Estimated by a model fitted to DFT

{"formula": "NiAl(110) on top of wolframite-type InTaO4(−111)", "xc": "ML-estimated r2SCAN+rVV10", "remark": "this method failed a lab check: a work of adhesion's change between two substrates", "work of separation [J/m²]": 1.28}
{"formula": "P-4m2 InGaAs2(100) [zincblende (110)] on Pm-3m BaSnO3(110)", "xc": "ML-estimated r2SCAN+rVV10", "work of separation [J/m²]": 1.37}
{"formula": "Na(110) on top of spinel-type MgGa2O4(001)", "xc": "ML-estimated r2SCAN+rVV10", "remark": "this method failed a lab check: a work of adhesion's change between two substrates", "work of separation [J/m²]": 0.61}
{"formula": "trigonal TiSe2(0001)/monoclinic TaSb2(10-1)", "xc": "ML-estimated r2SCAN+rVV10", "work of separation [J/m²]": 0.37}
{"formula": "tetragonal TaMoN(001)/hexagonal YGa2(10-11)", "xc": "ML-estimated r2SCAN+rVV10", "work of separation [J/m²]": 1.43}
{"formula": "CuAu(101) on Ca-ended CaZrO3(010) (orthorhombic perovskite structure)", "xc": "ML-estimated r2SCAN+rVV10", "remark": "this method failed a lab check: a work of adhesion's change between two substrates", "work of separation [J/m²]": 1.02}
{"formula": "C15 NdPt2(110)/hexagonal NaO(10-10)", "xc": "ML-estimated r2SCAN+rVV10", "remark": "this method failed a lab check: work of separation", "work of separation [J/m²]": 2}
{"formula": "R-3m Ba3V2O8(01-12) on F-43m CuBr(110)", "xc": "ML-estimated r2SCAN+rVV10", "work of separation [J/m²]": 0.63}
{"formula": "cubic VH2(111)/cubic ZrB12(111)", "xc": "ML-estimated r2SCAN+rVV10", "work of separation [J/m²]": 4.76}
{"formula": "Pt3Sn(111) on top of berlinite-type GaPO4(01−12)", "xc": "ML-estimated r2SCAN+rVV10", "remark": "this method failed a lab check: a work of adhesion's change between two substrates", "work of separation [J/m²]": 0.89}
{"formula": "tetragonal TiAl3(001)/trigonal MgBr2(0001)", "xc": "ML-estimated r2SCAN+rVV10", "remark": "this method failed a lab check: work of separation", "work of separation [J/m²]": 0.37}
{"formula": "R-3c Ti2O3(0001) on P63/mmc Ti(0001)", "xc": "ML-estimated r2SCAN+rVV10", "work of separation [J/m²]": 3.63}
{"formula": "tetragonal FePt(100)/trigonal CaCd2Sb2(01-11)", "xc": "ML-estimated r2SCAN+rVV10", "remark": "this method failed a lab check: work of separation", "work of separation [J/m²]": 2.34}
{"formula": "Rh(111) on top of molybdenum disilicide-type WSi2(001)", "xc": "ML-estimated r2SCAN+rVV10", "remark": "this method has passed no lab check, and failed one on pairs that react", "work of separation [J/m²]": 5.09}
{"formula": "tetragonal V3B2(201)/hexagonal MnSb(10-10)", "xc": "ML-estimated r2SCAN+rVV10", "work of separation [J/m²]": 3.05}
{"formula": "Cu3Au(111) on YF3(010) (β-YF3 structure)", "xc": "ML-estimated r2SCAN+rVV10", "remark": "this method failed a lab check: a work of adhesion's change between two substrates", "work of separation [J/m²]": 0.38}
{"formula": "orthorhombic Ru5Si3(010)/tetragonal RbAlF4(100)", "xc": "ML-estimated r2SCAN+rVV10", "remark": "this method failed a lab check: work of separation", "work of separation [J/m²]": 0.53}
{"formula": "Pnma CaTiO3(100) on Pnma LaGaO3(001)", "xc": "ML-estimated r2SCAN+rVV10", "work of separation [J/m²]": 2.81}
{"formula": "tetragonal ZnGa2Se4(100)/chalcopyrite CaGeN2(001)", "xc": "ML-estimated r2SCAN+rVV10", "work of separation [J/m²]": 1.31}
{"formula": "orthorhombic V2MoO8(010)/cubic SnTe(110)", "xc": "ML-estimated r2SCAN+rVV10", "work of separation [J/m²]": 0.96}
{"formula": "cubic Rb2PtCl6(111)/rhombohedral Sb2TeSe2(0001)", "xc": "ML-estimated r2SCAN+rVV10", "work of separation [J/m²]": 0.29}
{"formula": "R-3m Sb(0001) on P-3m1 La2O3(01-11)", "xc": "ML-estimated r2SCAN+rVV10", "remark": "this method failed a lab check: work of separation", "work of separation [J/m²]": 0.41}
{"formula": "tetragonal MgF2(100)/trigonal SrMg2Sb2(10-11)", "xc": "ML-estimated r2SCAN+rVV10", "work of separation [J/m²]": 0.46}
{"formula": "anti-ThCr2Si2-type Gd2BiO2(101)/hexagonal PdTe(0001)", "xc": "ML-estimated r2SCAN+rVV10", "work of separation [J/m²]": 1.48}
{"formula": "orthorhombic W2C(101)/rock-salt LiI(110)", "xc": "ML-estimated r2SCAN+rVV10", "remark": "this method failed a lab check: work of separation", "work of separation [J/m²]": 0.98}
{"formula": "cubic LaMg2(111)/tetragonal CoSn2(110)", "xc": "ML-estimated r2SCAN+rVV10", "work of separation [J/m²]": 2.35}
{"formula": "V(110) on top of fluorite-type CoSi2(110)", "xc": "ML-estimated r2SCAN+rVV10", "remark": "this method has passed no lab check, and failed one on pairs that react", "work of separation [J/m²]": 4.64}
{"formula": "CsCl-type SmRh(110)/trigonal SiO2(01-11)", "xc": "ML-estimated r2SCAN+rVV10", "remark": "this method failed a lab check: work of separation", "work of separation [J/m²]": 2.49}
{"formula": "orthorhombic NbB(111)/orthorhombic SrSi6N8(100)", "xc": "ML-estimated r2SCAN+rVV10", "remark": "this method failed a lab check: work of separation", "work of separation [J/m²]": 2.77}
{"formula": "cubic Cu3Au(111)/hexagonal Pr(0001)", "xc": "ML-estimated r2SCAN+rVV10", "work of separation [J/m²]": 2.66}
{"formula": "Tl(0001) on top of γ-LiAlO2-type LiAlO2(100)", "xc": "ML-estimated r2SCAN+rVV10", "remark": "this method failed a lab check: a work of adhesion's change between two substrates", "work of separation [J/m²]": 0.37}
{"formula": "cubic Mo3Si(100)/tetragonal HfSiS(001)", "xc": "ML-estimated r2SCAN+rVV10", "work of separation [J/m²]": 1.87}